Estimates for ideal, clean interfaces

ML-estimated r2SCAN+rVV10 gives Na2HgO2(110) (I4/mmm) grown on Sc2Te3(001) (Fddd) a work of separation per unit area of 0.8 J/m².